# Values estimated by a neural network

At the ML-DD-RSH-CAM with spin-orbit coupling level, diyttrium dioxide sulfide (I-4m2, no. 119) shows a predicted band gap of 4.89 eV.